Surrogate-model predictions

When the Mg_Si-O_i complex in alpha-quartz SiO2 is calculated with surrogate HSE06, the binding energy when E_F lies at the valence band's top is 2.57 eV.
When a F atom occupying an O site paired with Si replacing an O atom in monoclinic HfO2 is calculated with ML-HSE06, the binding energy (positive if they attract) (Fermi level at the conduction band's bottom) is 0.73 eV.